Formula & Symmetry & Method & Result \\
\hline
MnTaO4 & P21/c & ML-HSE & electronic permittivity 5.3 \\
Ba₂CrO₈W & Cmmm & ML-HSE & electronic permittivity 3.6 \\
CoZr(SO4)3 & Cc & ML-HSE & electronic permittivity 2.6 \\
AgAu₄F₁₈InO₄Zn & R3 & ML-HSE & electronic permittivity 2.9 \\
KO₈P₂Ta & C2/m & ML-HSE & electronic permittivity 2.6 \\
BaO₁₀S₃ & P2₁/c & ML-r2SCAN+U & electronic permittivity 2.4 \\
Ba₂CrCu₂F₁₄Ga & R3m & ML-HSE & electronic permittivity 2.4 \\
Rb₃Se₄Ta & Pnma & ML-r2SCAN and r2SCAN+rVV10 & electronic permittivity 3.9 \\
SnAs4Se8 & P-4 & ML-r²SCAN & electronic permittivity by r2SCAN 8 \\
SrSmFe3O7 & Cmm2 & ML-r²SCAN & electronic permittivity 4.8 \\
Ba₃GaNa₃P₄ & C2/m & ML-HSE & electronic permittivity 6.9 \\
Si3Sb4O12 & I-43d & ML-HSE & electronic permittivity 3.4 \\
RbSeTeY & Pna2₁ & ML-r2SCAN and r2SCAN+rVV10 & electronic permittivity 5.5 \\
Al₄C₃Ga₂N₂ & P1̄ & ML-r²SCAN & electronic permittivity by r2SCAN 6.4 \\
AgCsSe₄Y₂ & Cmcm & ML-r²SCAN & electronic permittivity by r2SCAN 6.2 \\
Li₃LuP₆S₁₈Y₂ & P2₁ & ML-r²SCAN & electronic permittivity by r2SCAN 5.1 \\
Ba₄GaO₈Ru & P1 & ML-HSE & electronic permittivity 4.4 \\
Na₃NbS₂Se₂ & P4̄2₁c & ML-HSE & electronic permittivity 4.1 \\
CuO₈P₂Zn₂ & P1̄ & ML-HSE & electronic permittivity 3.0 \\
AgMn2InSe4 & I-42m & ML-r2SCAN+rVV10 and HSE06 & electronic permittivity 6.1 \\
As₂Ca₃O₈ & R3̄m & ML-r²SCAN & electronic permittivity 3.3 \\
Cl₁₀Mg₃Sr₂ & C2/m & ML-HSE & electronic permittivity 2.8 \\
CsF₆GaKNa & F4̄3m & ML-r²SCAN & electronic permittivity 2.1 \\
ZnGa3AsTe4 & P1 & ML-r2SCAN and r2SCAN+rVV10 & electronic permittivity 10 \\
BiIn₉La₂O₁₈ & Cm & ML-r2SCAN+U and HSE06 & electronic permittivity 4.4 \\
MgO₅PTi & C2/c & ML-r2SCAN+U and HSE06 & electronic permittivity 3.2 \\
YZr2TaO8 & P2/c & ML-HSE & electronic permittivity 4.3 \\
As₆O₂₄SrZr₄ & R3̄ & ML-HSE & electronic permittivity 2.9 \\
CdGe₂P₄Zn & I4̄ & ML-r²SCAN & electronic permittivity 11 \\
TlAuTe & Pbca & ML-HSE & electronic permittivity 17 \\
Cu₂Se₄SnZn & Pc & ML-r²SCAN & electronic permittivity 12 \\
Cs4Na3LiTi4O12 & P2/c & ML-HSE & electronic permittivity 3.0 \\